Surrogate-model predictions

## zinc-blende GaP, W substituting for Ga and the V_P defect side by side
ML-estimated HSE06 results
association energy for W_Ga(+1) + v_P(0) → W_Ga–v_P(+1): 1.5 eV

## silicon, Na_Si-Cr_i complex
ML-HSE06 results
neutral binding energy: 2 eV

## h-BN, extra F atom between lattice sites in the first coordination shell of the N vacancy
ML-predicted HSE06 results
reaction energy gain for v_N(+1) + F_i(0) → v_N–F_i(+1): 3.1 eV

## bixbyite Y2O3, nearest-neighbor pair of a Te atom occupying an O site and a Mo_Y substitution
estimated HSE06 results
remark: shallow levels aren't counted
transition level above valence band (-2/-3): 5.56 eV

## SiGe, ordered as zinc blende (the real alloy is random), Br at a site normally held by Ge directly beside an interstitial H atom
ML-HSE06 results
remark: shallow levels aren't counted
+2/+1 level relative to the VBM: 0.56 eV

## orthorhombic Si2N2O, Sn interstitial in the +2 charge state
surrogate r2SCAN results
migration barrier: 0.92 eV

## YOF, Sb_i with charge +3, rhombohedral
surrogate HSE06 results
activation energy for migration: 2.19 eV

## θ-Al2O3 (C2/m), nearest-neighbour configuration of interstitial H and Y on the Al sublattice
estimated HSE06 results
remark: shallow levels aren't counted
(+1/-1) level measured from the valence band maximum: 4.26 eV

## polar orthorhombic HfO2 (Pca21), Ti-on-Hf substitution adjacent to the Be interstitial
surrogate HSE06 results
remark: shallow levels aren't counted
+2/+1 charge-state transition energy above the VBM: 3.2 eV

## SiO2, +3 state of mobile interstitial Br, α-quartz
surrogate r2SCAN results
migration enthalpy: 0.78 eV

## ZnO (P63mc), interstitial Zr atom in charge state +2, wurtzite
estimated r2SCAN results
rate-limiting migration barrier: 1.15 eV

## hexagonal La2O3, interstitial H atom immediately neighbouring S on the O sublattice
ML-estimated HSE06 results
fixed-charge binding energy (q = +5): -0.23 eV

## bixbyite In2O3, Be_In-Be_In complex
ML-estimated HSE06 results
binding energy (positive if they attract) (Be_In(-1) + Be_In(-1) → Be_In–Be_In(-2)): -0.27 eV

## wurtzite GaN, Na occupying one Ga site as a nearest neighbour of Sn at a site normally held by Ga
surrogate HSE06 results
remark: shallow levels aren't counted
0/-1 thermodynamic level (from VBM): 0.76 eV

## 4H-SiC, complex of a C vacancy and interstitial Li
ML-HSE06 results
binding energy, neutral complex from neutral partners: 2.78 eV

## wurtzite AlN, first-neighbour pair formed by an interstitial N atom and substitutional Lu on the Al site
ML-estimated HSE06 results
remark: shallow levels aren't counted
position of the 0/-1 level above the VBM: 2.62 eV